Within ML-HSE06 + spin-orbit coupling, the Ge0.90625Si0.09375–GaAs heterointerface, (110) orientation, at the in-plane lattice constant of Si0.84375Ge0.15625 (remark: this method failed a lab check) is found to have a valence band lineup (Si0.09375Ge0.90625 measured from GaAs) of 0.50 eV.
Within ML-r2SCAN, Zn2Ni3Au5 (Ibam) is found to have a shear modulus of elasticity of 33.9 GPa.
Within ML-r2SCAN+rVV10 with HSE06 band edges, Pt2Si (100) on top of Bi12GeO20 (110) (remark: this method failed a lab check) is found to have a Schottky barrier Φ_n of 1.41 eV.
Within ML-r2SCAN+rVV10, C13H14Br3O4P (C2) is found to have an effective hole mass of 9.6 mₑ.
Within ML-HSE06 + spin-orbit coupling, Al0.25Ga0.75N/Al0.8125Ga0.1875P on GaN(0001) (remark: this method failed a lab check) is found to have a conduction band lineup (Al0.8125Ga0.1875P measured from Al0.25Ga0.75N) of -0.35 eV.
A (1-11)-oriented surface of CCu3Al8Ga12 (P1) was studied in ML-r2SCAN, where its surface energy equals 0.85 J/m^2.
Rb4ScNp3Se8 (R-3m) was studied in ML-r2SCAN+rVV10, where its heat of formation equals -1.80 eV atom⁻¹.
Within ML-DD-r2SCANH with spin-orbit coupling, SnAs4Rh4Pb3S18O6 (P-1) is found to have an estimated electronic band gap of 2.23 eV.
MnBi (10-10) covered by Li (110) was studied in ML-r2SCAN+rVV10 (remark: this method failed a lab check), where its work of separation W_sep equals 1.46 J/m^2.
Within ML-r2SCAN+rVV10, Ba4Ra8Sb12S33 (Pnnm) is found to have an estimated electronic band gap of 1.48 eV.
Within ML-r2SCAN, Mn3AgI3 (P21/m) is found to have a r2SCAN electronic dielectric constant of 5.93.
Within ML-r2SCAN, the neutral ruthenium vacancy in Sc5Al3Si6NiRu9 (R3m) (at the Ru-rich extreme) is found to have a formation energy E_f of 0.77 eV.
Within ML-r2SCAN, melt-quenched amorphous Ga23La19.6O44.2N13.2 (remark: a learned potential made the glass) is found to have an estimated electronic gap counting tail states of 2.80 eV.
A (10-14)-oriented surface of aluminium fluoride (R-3c) (from the bulk band edges) was studied in ML-r2SCAN, where its valence band maximum below the vacuum level equals 11.55 eV.
Si5H9Al3FN2O12P3 (P-1) was studied in ML-r2SCAN+rVV10, where its shear modulus of elasticity equals 19.8 GPa.
Within ML-r2SCAN+rVV10, TbZn2S3 (P-3m1) is found to have a heat of formation of -1.31 eV atom⁻¹.
Al0.9375Ga0.0625As0.875P0.125/Al0.125Ga0.875As on In0.125Ga0.875As(110) was studied in ML-HSE06 + spin-orbit coupling (remark: this method failed a lab check), where its valence band lineup (Al0.9375Ga0.0625As0.875P0.125 measured from Al0.125Ga0.875As) equals -0.51 eV.
Within ML-r2SCAN+D3, melt-quenched amorphous Te-Ge-As (22 at.% Ge and 11 at.% As, balance Te) (remark: a learned potential made the glass) is found to have a formation energy of 0.08 eV atom⁻¹.
Within ML-r2SCAN+rVV10, C12H14Cl2At4N2In (P2_1/c) is found to have a shear modulus of elasticity of 4.53 GPa.
melt-quenched amorphous Se-Te-Ge (20 at.% Te and 19 at.% Ge, balance Se) was studied in ML-r2SCAN with HSE06's shift (remark: a learned potential made the glass; this method failed a lab check), where its estimated Tauc gap energy E_T equals 1.29 eV.
Within ML-PBEsol, SmCo4B (P6/mmm) is found to have a shear modulus of elasticity of 81 GPa.
Within ML-r2SCAN, Rb4Ra3Fe3BiO12 (I4/mmm) is found to have an electron effective mass m* of 0.56 mₑ.
Within ML-r2SCAN+rVV10, 1L PtTe2 on a Pd (111) electrode is found to have a work per unit area to rigidly separate the interface of 1.93 J/m^2.
the Ga0.4375In0.5625As–Al0.0625In0.9375As heterointerface, (001) orientation, at the in-plane lattice constant of InAs was studied in ML-HSE06 + spin-orbit coupling (remark: this method failed a lab check), where its valence band lineup (In0.5625Ga0.4375As measured from In0.9375Al0.0625As) equals 0.16 eV.